amorphous Sb5Si6Ge89
functional: ML-r2SCAN+D3
remark: a learned potential made the glass
ΔE_f: -0.1 eV atom⁻¹

As4P3Ru4O (space group P2_1/c, monoclinic)
functional: ML-r2SCAN
formation energy from the elements: -0.6 eV atom⁻¹

Fm-3m SnTe(100) with a R-3m CuGaO2(01-12) overlayer
functional: ML-r2SCAN+rVV10 with HSE06 band edges
hole barrier from CuGaO2 into SnTe: -1.5 eV

LaInO3(001)–CuPd(110) interface
functional: ML-r2SCAN+rVV10 with HSE06 band edges
Schottky barrier height for electrons: 2.0 eV

CaAu8Sn2 (space group Immm)
functional: ML-r2SCAN
formation energy from the elements: -0.2 eV atom⁻¹

K3HS2O8 (space group C2/m, monoclinic)
functional: ML-r2SCAN
predicted band gap: 6.4 eV

Ia-3 In2O3(100) on R-3m Bi2Te2S(0001)
functional: ML-r2SCAN+rVV10
remark: this method failed a lab check
work of interfacial separation: 0.7 J/m²

PdGa5/CdTe(001)
functional: ML-r2SCAN with HSE06 band edges
remark: this method failed a lab check
Schottky barrier height for electrons: 0.3 eV

cesium lanthanum palladium oxide (CsLaPdO3) (space group C2/m, monoclinic)
functional: ML-HSE06
clamped-ion dielectric permittivity ε(∞): 4.4

GaAs/Ga0.125Al0.875P heterostructure, (001) orientation, at the in-plane lattice constant of AlP
functional: ML-HSE06+SOC
remark: this method failed a lab check
hole barrier from GaAs into Al0.875Ga0.125P: 1.2 eV

praseodymium zirconium niobium antimonide (Pr2ZrNbSb2) (space group Immm, orthorhombic)
functional: ML-r2SCAN, quasi-harmonic to first order
average linear CTE at 300 K (r2SCAN): 9 ppm/K

calcium lanthanum cobalt oxide (CaLa3Co2O8) (space group Cm, monoclinic)
functional: ML-r2SCANh
predicted band gap: 0.9 eV